Approximate values: calculated results with some random noise added.

Using approximate hybrid DFT (HSE06), we find that the E_seg (relative to bulk AlAs) for germanium sitting on aluminum or gallium sites where the AlAs layer meets the underlying GaAs(001) (1.56×10¹⁴ per cm²) is about 0.03 eV.
The entry for a vertical LaOI/HfNCl heterostructure of monolayers records the approximate r2SCAN+rVV10 with HSE06 band edges conduction-band offset (top layer minus the bottom layer) as about 1.43 eV.
The table lists the approximate DFT (r2SCAN) E_seg at the most stable site for iridium containing dissolved oxygen at 800 kelvin as -1.67 eV.
Note that the approximate DFT (r2SCAN) ΔE (substituting for P in In0.5Ga0.5P atomic layer 2, relative to the main interface site) for carbon sitting on arsenic or phosphorus sites where the In0.5Ga0.5P layer meets the underlying GaAs(001) (1.56×10¹⁴ per cm²) is 0.15 eV.
With the approximate r2SCAN+rVV10 with HSE06 band edges functional, the conduction-band offset (top layer minus the bottom layer) for a vertical MoSeS/SnSe2 heterostructure of monolayers works out to about 0.8 eV.
Within approximate hybrid DFT (HSE06), the ΔE (substituting for Ge in bulk Si0.5Ge0.5, relative to the main interface site) for bismuth substituted for germanium or silicon at the interface of Si0.5Ge0.5 grown on Si(110) (1.19×10¹⁴ per cm²) (remark: the alloy is an ordered stand-in) comes to -0.02 eV.
